Surrogate-model predictions for materials that may not exist (not calculations):

At the ML-r²SCAN level, Na2PtSe2 (Cmc21) shows a largest energy harvesting figure of merit e_31,f²/ε of 0.2 GPa.
At the ML-r2SCAN+rVV10 level, tetragonal NaZn₂InSe₄ (I4̄2m) (for T = 300 K) shows a frequency at which the normalised accumulated lattice thermal conductivity reaches 50% of 35 cm^-1.
According to ML-r2SCAN shifted to the HSE06 gap, Y2LiP2Te (C2/m) has an ideal solar cell efficiency η (thickness L = 0.5 μm, direct absorption) of 17 %.
According to ML-r2SCAN shifted to the HSE06 gap, tetragonal Ag₂GaInS₄ (I4̄2m) has a birefringence Δn at long wavelengths of 0.06.
At the ML-r2SCAN+U level, FeNiO2 (Pmmn) shows a highest magnetic moment on any atom of 3.6 μ_B.
At the ML-r2SCAN+rVV10 level, Na(110) bonded to MgTiO₃(0001) (remark: this method failed a lab check) shows a wetting angle θ of 1 degrees.
According to ML-r2SCAN+rVV10, orthorhombic MoH₄Pb₈SeO₁₆ (Pbcn) has a 13 component of the elastic stiffness tensor in Voigt notation of 29 GPa.
According to ML-r2SCAN+rVV10, Ho3Se2S (P-1) has an E of 110 GPa.
At the ML-r²SCAN level, SrIrPb (C2/m) shows a density ρ of 10 g/cm3.
At the ML-r2SCAN + SOC level, triclinic C₁₀H₈N₂O₄Zn (P1̄) shows a valence-band spin splitting of 0.0 meV.
At the ML-r2SCAN+rVV10 level, Cu₂ZnSiS₄(110) [Pmn2₁] covered by LaP(100) [Fm3̄m], coincidence cell 2 shows an interface dipole potential of -0.7 eV.
According to ML-r²SCAN, YPt3As (I4mm) has a real part of the relative permittivity at 633 nm of -1.
At the ML-r²SCAN level, monoclinic Y₄TiAs₈Pd₆Ru (Pm) shows a density ρ of 7.7 g/cm3.
At the ML-r2SCAN+rVV10 level, hexagonal ordered ZrBr₀.₅Cl₁.₅ (P6̄m2) shows a cohesive energy including spin-orbit coupling of 4.7 eV atom⁻¹.
According to ML-r2SCAN+D4, tetragonal ordered Hf₀.₅Zr₀.₅S₃ (P4/mmm) has a density ρ of 4.6 g/cm3.
At the ML-r2SCAN+rVV10 shifted to the HSE06 gap level, Cs2NaAsS4 (Fddd) shows a n(0) of 1.9.
According to ML-r2SCAN+rVV10, Rh(111) bonded to tetragonal zirconia-type ZrO₂(001) (remark: this method failed a lab check) has a work of adhesion (capped at twice the metal surface energy) of 1.5 J/m^2.
At the ML-r2SCAN+U level, tetragonal Nb₄In₂W₂O₁₉ (P4/nmm) shows a predicted a_V (lowest direct gap) of -2.1 eV.
At the ML-r2SCAN with HSE06 band edges level, C on Sb's site in NbRuSb (F-43m) (in the growth that favours it most) (remark: further charges may be stable) shows a formation energy in the 0 charge state with the Fermi level at the valence band maximum of 5.7 eV.
According to ML-r²SCAN, monoclinic Mn₂AuZn (P2₁/m) has an optical reflectivity R at 450 nm of 50 %.
According to ML-r²SCAN, Cd8Be3O11 (Cmce) has an E_coh of 3.9 eV atom⁻¹.
According to ML-r²SCAN, rhombohedral Sr₃ScZn₈ (R3m) has a minimum reflectance of the dip of 52 %.
At the ML-r2SCAN+rVV10 level, a neutral sodium-site vacancy in tetragonal LiTlNaInSe₄ (I4̄) shows a net magnetic moment of the vacancy supercell relative to the pristine supercell of 0.03 μ_B.
According to ML-r²SCAN, Ge(OH)F (Pmn21) has a predicted lowest direct bandgap of 4.7 eV.